Provenance: each value below was estimated by a machine-learned model emulating the named method, and none was calculated or measured. Some random noise has been added.

For the binding energy of the complex (neutral defects, energy cost of separating the pair) for Sb on Ge's site next to interstitial Li in alpha-quartz GeO2 (P3121), the ML-DFT-HSE06 value is about 1.0 eV.
System: Ni on Ti's site next to interstitial Sc in tetragonal SrTiO3 (I4/mcm); functional: ML-DFT-HSE06; association energy (neutral defects, isolated defects minus complex): 6.67 eV.
The ML-DFT-HSE06 functional places the binding energy of the complex (neutral defects, isolated defects minus complex) for a defect pair of a Fe-on-Zn substitution and an interstitial Zr atom in ZnTe at about 2.5 eV.
We consider a complex of H in an interstitial position and Zn substituting for Si in zincblende Si0.5Ge0.5 (F-43m, ordered arrangement of the alloy atoms), for which the ML-DFT-HSE06 binding energy of the complex (neutral defects, positive means attraction) is about 1.9 eV.
Here the binding energy Eb (energy released on pairing) for neutral defects for La on Hf's site next to S on O's site in HfSiO4 (I41/amd) is given by ML-DFT-HSE06 as 1.5 eV.
For the Ca–Br complex (CaSi–BrGe) in zinc-blende SiGe (F-43m, #216, ordered alloy phase), the binding energy (positive if they attract) (between neutral defects) at the ML-DFT-HSE06 level of theory is about 3.9 eV.
For the separation energy per unit area (after relaxation, impurity kept on the side that minimizes the energy) for cadmium (0001) deposited over hydrogen impurities at 1.3e15 cm⁻² on silicon carbide (110) (zinc blende structure) (remark: this method failed its lab check), the ML-r2SCAN+rVV10 value is 0.3 J/m^2.
Q: What is the ML-r2SCAN+rVV10 work of separation after relaxation for the gold (001)/C-terminated tungsten carbide (0001) (tungsten carbide type) junction incorporating chlorine at a dose of 1.4e15 cm^-2 (remark: this method has passed no lab check, and failed one on pairs that react)? A: 0.6 J/m^2.
Property: relaxed separation work; system: nickel (111) in contact with magnesium gallate (001) (spinel type) across an interface containing 1/4 ML of hydrogen (remark: this method failed a lab check: a work of adhesion's change between two substrates); ML-r2SCAN+rVV10 value: 0.76 J/m^2.
Modelling interstitial chlorine attached to a vacancy with three As on neighbouring lattice sites in Ge with ML-DFT-HSE06, one finds that the attachment energy (one extra neutral interstitial joining a neutral cluster, positive if bound) is about 2.6 eV.
Question: For an interface holding 0.40 ML of chlorine between tin (100) and Ga-terminated Ti2GaC (0001) (211 MAX type) (remark: not checked against measurements), what is the relaxed separation work (lower of the values for leaving the impurity on the film or on the substrate) in ML-DFT-r2SCAN? Answer: about 0.44 J/m^2.
